# Machine-learning estimates for materials that may not exist (not first-principles results)

Task: estimate the ML-r2SCAN+rVV10 result for ZrTi6N8 [Fm-3m].
Answer: net moment 0.000 μB per atom

Task: estimate the ML-r2SCAN+rVV10 result for BaZn5Cd10O16 [Pmm2].
Answer: net moment 0.000 μB per atom